# Approximate values from a learned model for possibly hypothetical materials

1. AgFeVO4 [Pnma]: ML-r2SCAN+U+rVV10 energetic preference for ferromagnetism over the lowest-lying alternative ordering -5 meV per magnetic atom
2. Ti2TaFe9 [R-3m]: ML-DFT (r2SCAN) largest principal plasma frequency 3.12 eV
3. SrCa2Al6C6 [P-31m]: ML-DFT (r2SCAN) energy of cohesion 5.11 eV per atom
4. Ca2AuMg [R-3m]: ML-r2SCAN+rVV10 daylight transmission at 10 nm thickness 53.3 %
5. La2CuSe4 [P2/m]: ML-r2SCAN+rVV10 ε2 at 633 nm 3.2
6. Li2CdI4 [I-4]: ML-r2SCAN+rVV10 energy of cohesion 2.54 eV per atom
7. InxGa1−xAs (x = 0.9375)/AlP1−xSbx (x = 0.1875), strained to InAs (001): ML-HSE06 + SOC estimated Eg(AlP0.8125Sb0.1875) 0.72 eV
8. Y3In [I4mm]: ML-DFT (r2SCAN) S-wave velocity VS 2.35 km/s
9. Gd2Ni2O5 [P21/m]: ML-r2SCAN+U calculated density 7.64 g/cm^3
10. Ca2Eu2Bi2Se [P3121]: ML-r2SCAN+rVV10 shifted to the HSE06 gap refractive index for 589 nm light polarised parallel to the c-axis 3.21
11. CaZrTcAg2Ge [Pmmn]: ML-DFT (r2SCAN) smallest intraband plasma frequency 1.95 eV
12. Ba5PdNb2 [Pbam]: ML-DFT (r2SCAN) mean imaginary part of the interband dielectric function from 800 to 2500 nm 27.5
13. InPt4Ga [F-43m]: ML-DFT (r2SCAN) interband ε2 at 5 eV 6.99
14. Ra2Ca2VTeO9 [P-3c1]: ML-r2SCAN shifted to the HSE06 gap refractive index at a wavelength of 589 nm 2.04
15. K2Sn(BO3)2 [R-3m]: ML-r2SCAN shifted to the HSE06 gap estimated onset–gap separation (E_onset − E_gap) 1.181 eV
16. K2CdHBr5 [Cmc21]: ML-r2SCAN+rVV10 energy spacing of the two uppermost valence bands 0.004 eV
17. CaNiSnO4 [Imma]: ML-DFT (r2SCAN) energetic preference for ferromagnetism over the lowest-lying alternative ordering -3 meV per magnetic atom
18. LiAg7Al8S16 [I-4], (100) face, from the bulk band edges: ML-r2SCAN+rVV10 electron affinity χ 4.16 eV
19. Li2PdRu [P42/mmc]: ML-DFT (r2SCAN) D(EF) 0.454 per eV per atom
20. SrCu4SnP2 [P4/mmm]: ML-DFT (r2SCAN) ρλ product along the best axis 15.3 ×10⁻¹⁶ Ω m²
21. La4BiS2 [Pmma]: ML-DFT (r2SCAN) largest principal plasma frequency 2.30 eV
22. Y4Rh7In6 [Im-3m]: ML-DFT (r2SCAN) D(EF) 0.517 per eV per atom
23. Pb3As4O13 [P-1]: ML-r2SCAN shifted to the HSE06 gap + SOC reciprocal dispersive power 28.4
24. Tl3SbS4 [P-1]: ML-r2SCAN and r2SCAN+rVV10 highest longitudinal-optic (LO) polar mode frequency 371 1/cm